Surrogate-model predictions

wurtzite ZnO, Y_Zn substitution next to the Zn vacancy | ML-HSE06 | binding energy at E_F = the conduction band's bottom 1.29 eV
rock-salt MgO, complex of a B_Mg substitution and Cl replacing an O atom | estimated HSE06 | pair binding energy (B_Mg(-2) + Cl_O(+1) → B_Mg–Cl_O(-1)) 2.39 eV
4H-SiC (space group P63mc), complex of Cl on the C site and an I_C substitution | ML-estimated HSE06 | complex binding energy for total charge +1 0.65 eV
HfZrO4 (space group Pc), Zn_Hf substitution beside a La_Hf substitution, an ordered alloy | surrogate HSE06 | energy released by the reaction La_Hf(-1) + Zn_Hf(0) → La_Hf–Zn_Hf(-1) 0.96 eV
silicon, complex of Pd at a Si site and Sn in place of one Si atom | ML-estimated HSE06 | binding energy (positive if they attract) (Fermi level at the valence band's top) 0.24 eV
h-BN (space group P63/mmc), nearest-neighbor pair of Sc substituting for B and C at a N site | ML-predicted HSE06 | reaction energy gain for C_N(+1) + Sc_B(+1) → C_N–Sc_B(+2) 1.04 eV
monoclinic ZrO2 (space group P21/c), complex of Hf replacing a Zr atom and a N interstitial | surrogate HSE06 | fixed-charge binding energy for Hf_Zr(0) + N_i(-2) → Hf_Zr–N_i(-2) 0.04 eV
monoclinic HfO2 (space group P21/c), Ti substituting for Hf paired with a W_Hf substitution | surrogate HSE06 | binding energy associated with Ti_Hf(-1) + W_Hf(0) → Ti_Hf–W_Hf(-1) 0.04 eV
zinc-blende CdTe, nearest-neighbour pair of As on the Te sublattice and W at a site normally held by Cd | surrogate HSE06 | defect-pair binding energy for As_Te(-1) + W_Cd(+2) → As_Te–W_Cd(+1) 0.94 eV
wurtzite GaN, Ga vacancy paired with an O interstitial | ML-HSE06 | complex binding energy for total charge 0 2.42 eV
α-quartz SiO2, interstitial Cu next to interstitial F | surrogate HSE06 | neutral-state association energy 5.87 eV
α-quartz GeO2 (space group P3121), substitutional N on the O site as a nearest neighbour of a single Zr atom replacing Ge | ML-estimated HSE06 | binding energy of the complex formed via N_O(-1) + Zr_Ge(0) → N_O–Zr_Ge(-1) -0.18 eV
bixbyite In2O3, B on the In site paired with a Ca_In substitution | estimated HSE06 | energy lowering upon pairing, B_In(+1) + Ca_In(-1) → B_In–Ca_In(0) 0.9 eV
diamond-cubic Ge (space group Fd-3m), In atom occupying a Ge site paired with Te in place of one Ge atom | ML-predicted HSE06 | binding energy at E_F = the conduction band's bottom 0.89 eV
zinc-blende GaAs (space group F-43m), P_Ga-S_As pair | surrogate HSE06 | binding energy with the Fermi level at the conduction band's bottom 0.84 eV
zinc-blende ZnSe, nearest-neighbour configuration of the Ca_Zn substitutional defect and the Y_Zn substitutional defect | ML-predicted HSE06 | neutral binding energy 0.01 eV